According to ML-r2SCAN, orthorhombic intermetallic CuRuPd2 (space group Pmmm, no. 47) has a formation energy of 0.07 eV/atom.
According to ML-r2SCAN, Ca2Hf3Al9Ir6Pt4 (space group P3m1) has a shear modulus of 64 GPa.
At the ML-HSE06 level, cubic SnZrSrRaO6(211) surface (space group F-43m, no. 216) (from the bulk band edges) shows an ionization potential of 6.51 eV.
At the ML-r2SCANh level, monoclinic tin lanthanum tantalum oxide Sn2LaTaO6 (space group Pc, no. 7) (remark: without LO-TO splitting) shows a highest zone-center phonon of 801 cm-1.
At the ML-r2SCAN+U level, triclinic LiCoIrP2S8F2 (space group P1, no. 1) shows a hole mass of 3.4 m_e.
According to ML-r2SCAN, glassy Ni–W–Zr (75 at.% Ni, 15 at.% W and 10 at.% Zr) (remark: a learned potential made the glass) has a density of 10.87 g/cm³.
At the ML-r2SCAN level, monoclinic In2Na4B2TeSe7 (space group C2/c, no. 15) shows an electronic permittivity by r2SCAN of 5.24.
According to an ML model of the study of a defect (r2SCAN, against HSE06's band edges), interstitial H in HfGeO4 (space group I41/amd) (remark: further charges may be stable) has a defect's formation energy in mid-gap, under the growth that favours it of 0.92 eV.
At the ML-r2SCAN+rVV10 level, triclinic RuSiO5(100) surface (space group P1, no. 1) shows an ionization potential of 7.52 eV.
According to ML-r2SCAN, orthorhombic intermetallic Nb2FeNi2Mo (space group Cmmm, no. 65) has a plasma frequency of 3.69 eV.
According to ML-r2SCAN with HSE06 band edges, MoIr on GaN(10-10) (remark: this method failed a lab check) has an electron barrier of 1.13 eV.
According to ML-r2SCAN+rVV10, LaSiZrOx glass (La:Si:Zr = 65:26:9) (remark: a learned potential made the glass) has a density of 5.45 g/cm³.